Estimates, from a fitted model

Columns: ML-estimated enthalpy of formation [eV/atom]; ML-estimated hardness [GPa]; ML-estimated Debye temperature [kelvin]; ML-estimated Young's modulus E [GPa]
CrN0.485O0.485 = -1.28 15.3 611 300
CeFe4Sn8 = -0.19 4.02 277 130
MnCl4 = -0.97 1.16 188 20
PdWF6 = -2.26 2.35 184 27
GdCr3As4 = -0.61 4.92 332 140
Sr2InO3F = -2.91 4.55 370 120
Ca4HN7W2 = -1.02 6.3 373 110
In4Fe = -0.02 2.36 242 100